Estimated by a model fitted to DFT

At the estimated r2SCAN+rVV10 level, antiperovskite Ti3InN(100)/cubic YZn(110) shows a W_sep of 2.59 J m-2. At the estimated r2SCAN+rVV10 level, tetragonal CoPt(001)/cubic antiperovskite K3AuO(110) (remark: this method failed a lab check: work of separation) shows a W_sep of 0.59 J m-2. According to estimated r2SCAN+rVV10, hexagonal YCu5(11-21)/orthorhombic PtO2(100) (remark: this method failed a lab check: work of separation) has a W_sep of 4.23 J m-2. According to estimated r2SCAN+rVV10, La(001) on GaN(10−10) (wurtzite structure) (remark: this method failed its lab check) has a W_sep of 2.42 J m-2. According to estimated r2SCAN+rVV10, Pb(001) on MoB(112) (α-MoB structure) (remark: this method has passed no lab check, and failed one on pairs that react) has a W_sep of 1.71 J m-2. According to estimated r2SCAN+rVV10, I4/mmm VNi3(112) on P6/mmm LaCu2(10-10) has a W_sep of 3.36 J m-2. According to estimated r2SCAN+rVV10, P6/mmm LaGa2(0001) on Im-3m V(111) has a W_sep of 4.54 J m-2. According to estimated r2SCAN+rVV10, Fe(110) on MgB2(10−11) (aluminium diboride structure) (remark: this method has passed no lab check, and failed one on pairs that react) has a W_sep of 4.01 J m-2.